Surrogate-model predictions

Within ML-predicted HSE06, La on Ga's site next to Mn on Ga's site in wurtzite GaN (P63mc) is found to have a binding energy (positive if they attract) (between neutral defects) of 0.38 eV.
Co interstitial migration in monoclinic zirconia (charge state +3) was studied in surrogate r2SCAN, where its migration barrier equals 3.19 eV.